Approximate values from a learned model

We ran ML-r²SCAN, quasi-harmonic to first order on nickel aluminate spinel and found that its r²SCAN orientation-averaged coefficient of linear thermal expansion at 300 K is 5.6 ×10⁻⁶ K⁻¹.
We ran ML-r²SCAN on Sc2TiAl3 (Pnma) and found that its shear modulus μ is 58 GPa.
We ran ML-HSE on the (20-1) surface of BaAg2SiTeSe3 (Cm) (from the bulk band edges) and found that its valence band maximum below the vacuum level is 4.21 eV.
When the SiGe (110)/TaRh3 interface is calculated with ML-r²SCAN with HSE06 band edges (remark: this method failed a lab check), the n-type barrier height is 0.76 eV.
When SrCaAl4O8 (P21) is calculated with ML-r²SCAN, the bulk elastic modulus is 94 GPa.
When the diamond (110)/Zr3Si2 interface is calculated with ML-r²SCAN with HSE06 band edges (remark: this method failed a lab check), the n-type barrier height is 4.28 eV.
We ran ML-r²SCAN+rVV10 on ScNiAg3Bi3 (Pmm2) and found that its shear modulus μ is 22.5 GPa.
We ran ML-HSE on the (10-1) surface of Li2GaS2I (P21/m) (from the bulk band edges) and found that its valence band maximum below the vacuum level is 6.71 eV.
We ran ML-HSE on sodium aluminate (R-3m) and found that its static k value is 8.5.
When crystalline Zr3Mo on amorphous HfO2 is calculated with ML-r²SCAN (remark: a learned potential made the glass; this method failed a lab check), the eWF is 3.55 eV.
We ran ML-r²SCAN+rVV10 on PrNbO4 (110) covered by SrTe (100) (remark: this method failed a lab check) and found that its work per unit area to separate the interface into two free surfaces is 0.70 J/m^2.
We ran ML-HSE06+SOC on the ZnxMg1−xS (x = 0.5625)–ZnxCd1−xS (x = 0.3125) heterointerface on a (001) AlAs0.0625P0.9375 substrate (remark: this method failed a lab check) and found that its valence band offset of Zn0.5625Mg0.4375S with respect to Zn0.3125Cd0.6875S is -0.47 eV.
We ran an ML model of a dielectric-dependent hybrid+SOC on the SrSnO3–LaAlxSc1−xO3 (x = 0.25) heterointerface on a (001) NaTa0.25Sb0.75O3 substrate (remark: this method failed a lab check) and found that its conduction band offset of LaAl0.25Sc0.75O3 with respect to SrSnO3 is 2.28 eV.
When Hf14Po7Mo2N15 (P4mm) is calculated with ML-r²SCAN, the predicted electronic band gap is 0.00 eV.
When aluminum at the sulfur position in BaCuScSeS2 (Cmcm) is calculated with ML-HSE (remark: further charges may be stable), the trap level Et − Ev (+1/0) is 0.93 eV.
When P41212 SiO2(100) on Pm-3m YMg(100) is calculated with ML-r²SCAN+rVV10 (remark: this method failed a lab check), the work per unit area to separate the interface into two free surfaces is 3.52 J/m^2.
When Mo(110) on RhSi(110) (FeSi structure) is calculated with ML-r²SCAN+rVV10 (remark: this method failed a lab check), the reversible work per unit area to separate the interface into two free surfaces is 4.09 J/m^2.
We ran ML-r²SCAN+rVV10 and PBEsol+U on RbKGa2O4 (Pbca) and found that its ion-clamped dielectric constant is 3.19.
We ran ML-r²SCAN on SrCaAs2O7 (P-1) (evaluated at temperature T = 300 K) and found that its lattice thermal conductivity without isotope scattering is 1.31 W m⁻¹ K⁻¹.
We ran ML-r²SCAN on PdBi (C2/m) and found that its shear modulus μ is 24.8 GPa.
We ran ML-r²SCAN on PtRhH2 (R-3m) and found that its unscreened plasma frequency is 6.85 eV.
We ran ML-r²SCAN with HSE06's shift on amorphous Nb72Mg15Zr13 oxide (remark: a learned potential made the glass; this method failed a lab check) and found that its predicted Tauc-plot optical bandgap is 4.26 eV.
We ran ML-HSE06+SOC on the Ge1−xSnx (x = 0.125)–Si1−xGex (x = 0.25) heterointerface on a (001) Si0.25Ge0.75 substrate (remark: this method failed a lab check) and found that its valence band offset of Ge0.875Sn0.125 with respect to Si0.75Ge0.25 is 0.80 eV.
When amorphous SiO2/HfO2 with an oxide layer of 50% Lu and 50% Nd is calculated with ML-r²SCAN (remark: a learned potential made the glass; this method failed a lab check; the HfO2 is largely crystalline), the gate threshold voltage shift is -0.416 V.
When the (111) surface of cubic spinel ZnV2O4 is calculated with ML-RPBE, the oxygen adsorption energy calculated with the RPBE functional is -1.11 eV.
We ran ML-r²SCAN with HSE06 band edges on fluorine at the oxygen position in scandium tantalate (P2/c) (remark: further charges may be stable) and found that its trap level Et − Ev (+1/0) is 4.79 eV.
When C15Na14BrMnN2O3Te (P-1) is calculated with ML-r²SCAN+rVV10, the predicted electronic band gap is 1.02 eV.
We ran ML-HSE on molybdenum at the antimony position in silver thioantimonite (Pnma) (remark: further charges may be stable) and found that its trap level Et − Ev (0/-1) is 1.58 eV.
We ran ML-r²SCAN on SrFeAsO6 (P-31c) (evaluated at temperature T = 300 K) and found that its lattice thermal conductivity without isotope scattering is 8.0 W m⁻¹ K⁻¹.
When Mg8Ag2Sn (Imm2) is calculated with ML-r²SCAN, the predicted electronic band gap is 0.00 eV.
We ran ML-HSE on LiAlGe2As4 (I-4) and found that its ion-clamped dielectric constant is 10.3.
We ran ML-HSE on Cs2AcYSi2S8 (P21) and found that its predicted electronic band gap is 3.88 eV.